Machine-learning estimates, not calculations

- ZnS, Sc interstitial in the +3 charge state, zinc-blende: surrogate r2SCAN rate-limiting migration barrier 1.43 eV
- zinc-blende GaP, S at a site normally held by P and W on the Ga sublattice side by side: ML-predicted HSE06 (remark: shallow levels aren't counted) thermodynamic +1/0 level above the valence band 1.36 eV
- germanium, Al at a site normally held by Ge and interstitial N on neighbouring sites: surrogate HSE06 binding energy for E_F pinned at the valence band's top 1.06 eV
- C in Fd-3m, interstitial cobalt paired with interstitial fluorine: surrogate HSE06 binding energy (positive if they attract) (between neutral defects) 5.6 eV